At the ML-DFT (r2SCAN) level, Al3Ir2Y (P6/mmm, No. 191) shows a predicted band gap of 0.00 eV.